compound; symmetry; system; functional; specific surface energy [J/m²]
Pt8ZnTiZr; Pmmm, orthorhombic; (011) slab; ML-r2SCAN; 2.05